Surrogate-model predictions

When In on Zr's site next to Ti on Zr's site in HfZrO4 (space group Pc) (an ordered alloy) is calculated with ML-estimated DFT-HSE06, the pairing energy (positive if bound) for In_Zr^{0} + Ti_Zr^{0} → (In_Zr–Ti_Zr)^{0} is 0.2 eV.